# Properties predicted by machine learning for known or invented materials (not first-principles results)

We ran ML-r2SCAN with HSE06 band edges on Cu substituting for Zn in rhombohedral Y6Zn3As4Se12 (space group R3) (remark: further charges may be stable) and found that its (0/1-) acceptor level above the valence band is 0.3 eV. When Sb substituting for Te in Ca3Zn3Te2O12 garnet is calculated with ML-HSE06 (remark: further charges may be stable), the (0/1-) acceptor level above the valence band is 0.7 eV. We ran ML-HSE06 on vanadium substituting for Hf in monoclinic Hf3S3N2 (space group Cm) (remark: further charges may be stable) and found that its (0/1-) acceptor level above the valence band is 1.0 eV. When Al substituting for As in rhombohedral potassium hexafluoroarsenate(V) (space group R-3m) is calculated with ML-HSE06 (remark: further charges may be stable), the (0/1-) acceptor level above the valence band is 2.3 eV.